Predictions of a model fitted to DFT for possibly hypothetical materials

With ML-r²SCAN with HSE06's shift, we obtain for amorphous W₀.₄Nb₀.₃₄Zn₀.₂₆O₁.₂₀₄N₀.₇₃₈ (remark: a learned potential made the glass; this method failed a lab check) a predicted Tauc gap of 3.12 eV. With ML-HSE06, we obtain for the (310) surface plane of Co₄B₆S₁₃ in I-43m (from the bulk band edges) an ionization potential of 6.75 eV. Calculations on a V_{Sc}× center in ScGdHf₂O₇ in Imma (Sc-rich) with ML-r²SCAN yield a formation energy of 13.30 eV. Calculations on Ag₂NiV₃Zr₆ in P-62m with ML-r²SCAN yield a formation energy of -0.05 eV/atom. Calculations on the (110) surface plane of Ag₃Au₂Ge in Fddd with ML-r²SCAN yield an adsorption energy of COOH by r2SCAN of -0.42 eV. With ML-r²SCAN, we obtain for YSe on diamond(001) an interface energy of 3.75 J/m². Calculations on Ge0.9375Sn0.0625/Si0.21875Ge0.78125 on Si0.5Ge0.5(001) with ML-HSE06+SOC (remark: this method failed a lab check) yield an electron barrier from the first layer into the second of -0.01 eV. With ML-r²SCANh, we obtain for Mg2GeTiN4 in Pmn21 an electronic permittivity of 5.05.